| Crystal | Space group | Case | Functional | Remark | Result |
|---|---|---|---|---|---|
| Pt7Zn intermetallic | Fm-3m | - | ML-r²SCAN | - | formation energy from the elements -0.2 eV per atom |
| melt-quenched amorphous Na17.6Zr16Ta7.4O59.1 | - | - | ML-r2SCAN+rVV10 | a learned potential made the glass | Young's modulus (Y) 79 GPa |
| tin zirconium manganese oxide (Sn15Zr16MnO48) | R3 | (02-21)-oriented surface | ML-r²SCAN | - | surface formation energy 0.9 J m-2 |
| NaV2Zn2O6 | R32 | (10-11) surface | ML-r²SCAN | - | E_vac − E_VBM 3.7 eV |
| Y8AsRu3O2 | R-3m | - | ML-r²SCAN | - | formation energy from the elements -1.3 eV per atom |
| CoSn2 (101)/MgS (100) | - | - | ML-r2SCAN+rVV10 with HSE06 band edges | this method failed a lab check | electron injection barrier 1.8 eV |
| Be dissolved in Ti at 800 K | - | - | ML-r²SCAN | - | segregation free energy at grain boundaries (ΔF_seg) -0.4 eV |
| Cs2Rb5O2Br3 | I4/mmm | - | ML-GW (G0W0 from r2SCAN) | - | predicted electronic band gap 2.6 eV |
| CuSbTeS | Pnma | - | ML-r²SCAN | - | ε∞ (r2SCAN) 18 |
| calcium indium phosphide (CaIn2P2) | P6_3/mmc | phosphorus vacancy | ML-r2SCAN with HSE06 band edges | further charges may be stable | ε(+/0) − Ev 0.2 eV |
| LaDyHfZrO7 | Fd-3m | neutral O vacancy, O-rich | ML-r²SCAN | - | formation energy E_f 6.5 eV |
| copper chromium zirconium selenide (CuCrZrSe4) | P4_122 | temperature: 300 | ML-r²SCAN | - | isotopically pure average lattice thermal conductivity at 300 K (r2SCAN, BTE) 4 W/(m·K) |
| manganese tin oxide (MnSn3O8) | P6_3mc | - | ML-r2SCAN+U | - | G 72 GPa |
| Zr24Se3S8N | Cmm2 | (100) surface | ML-r²SCAN | - | surface formation energy 1.4 J m-2 |
| Fe3Co4Al intermetallic | P4/mmm | neutral cobalt vacancy, Co-rich | ML-r²SCAN | - | formation energy E_f 2.0 eV |
| YGa/AlGaN2 (000-1) Schottky contact | - | - | ML-r2SCAN with HSE06 band edges | this method failed a lab check | electron injection barrier 1.8 eV |
| ZrOs/AlSb (110) Schottky contact | - | - | ML-r²SCAN | - | interface energy per unit area 0.7 J m-2 |
| magnesium chromium oxide (Mg3CrO4) | Cc | - | ML-r2SCAN+U | - | bulk modulus 159 GPa |
| Sc2Bi3Mo3Pd5 intermetallic | P2/m | neutral palladium vacancy, Pd-rich | ML-r²SCAN | - | formation energy E_f 1.1 eV |
| calcium rhodium palladium phosphide (Ca2RhPdP2) | Pmc2_1 | - | ML-r²SCAN | - | ħω_p 2.6 eV |
| monolayer phosphorene on Tl(10-10) | - | - | ML-r2SCAN+rVV10 | - | work per unit area to rigidly separate the interface 0.5 J m-2 |
| HfSiO4 with a La3Ti overlayer | - | - | ML-r²SCAN | a learned potential made the glass | unrelaxed Wad 2.9 J m-2 |
| Ba4Na2Ge4Te2Se | Cm | - | ML-r²SCAN | - | mh* 1.3 m_e |
| actinium plutonium oxide (Ac6PuO12) | R-3 | neutral oxygen vacancy, O-rich | ML-r²SCAN | - | formation energy E_f 3.8 eV |
| Sn (100) contact to MoSi2N4 monolayer | - | - | ML-r2SCAN+rVV10 | - | work per unit area to rigidly separate the interface 0.3 J m-2 |
| Th3GeTe2 | Fddd | - | ML-r2SCAN+rVV10 | - | predicted electronic band gap 0.0 eV |
| CaSiSeO6(11-24) surface | P6_322 | - | ML-r²SCAN | - | surface formation energy 1.1 J m-2 |
| YIr5Al intermetallic | P4/mmm | (101)-oriented surface | ML-RPBE | - | Ead of C using RPBE 1.1 eV |
| Zr5PaAl3Cu8 intermetallic | C2 | - | ML-PBEsol | - | bulk modulus 134 GPa |
| NaTi2BrCl8 | C2/c | - | ML-r2SCAN+U | - | electron effective mass 9 m_e |
| P-3m1 MgI2(0001) on Fd-3m Si(110) | - | - | ML-r2SCAN+rVV10 | this method failed a lab check | W_sep 0.2 J m-2 |
| Ag (111)/BaO (100) | - | - | ML-r2SCAN+rVV10 with HSE06 band edges | this method failed a lab check | electron injection barrier 1.6 eV |